Output of a DFT surrogate for known or invented materials (not simulated directly).

According to ML-r2SCAN meta-GGA, Zr<sub>2</sub>MnFeSn<sub>7</sub>Pd<sub>12</sub> (space group P-3) has a R at λ = 633 nm of 56 %.
According to ML-r2SCAN meta-GGA, Cr2B (space group Pnma) has a R at λ = 633 nm of 56 %.
At the ML-r2SCAN meta-GGA level, Ni<sub>4</sub>RuPt<sub>3</sub> (space group C2/m) shows a R at λ = 633 nm of 72 %.
According to ML-r2SCAN meta-GGA, Sc<sub>2</sub>GaC<sub>2</sub> (space group Immm) has a R at λ = 633 nm of 41 %.
At the ML-r2SCAN meta-GGA level, SrRuCuAs<sub>2</sub> (space group I-4m2) shows a R at λ = 633 nm of 45 %.
At the ML-r2SCAN meta-GGA level, CoPtGe<sub>2</sub> (space group Pmn2<sub>1</sub>) shows a R at λ = 633 nm of 52 %.
At the ML-r2SCAN meta-GGA level, TaNb<sub>3</sub>N (space group P2/m) shows a R at λ = 633 nm of 58 %.
At the ML-r2SCAN meta-GGA level, CePaN2Te (space group I4mm) shows a R at λ = 633 nm of 30 %.
At the ML-r2SCAN meta-GGA level, MgRh<sub>3</sub>Sc<sub>2</sub> (space group P-3m1) shows a R at λ = 633 nm of 59 %.
According to ML-r2SCAN meta-GGA, Y<sub>2</sub>NiCu (space group P4/mmm) has a R at λ = 633 nm of 44 %.
At the ML-r2SCAN meta-GGA level, Mg3Zr2Sc10Rh11 (space group Pmn21) shows a R at λ = 633 nm of 53 %.
At the ML-r2SCAN+rVV10 level, LaMnAs2 (space group P4/nmm) shows a R at λ = 633 nm of 39 %.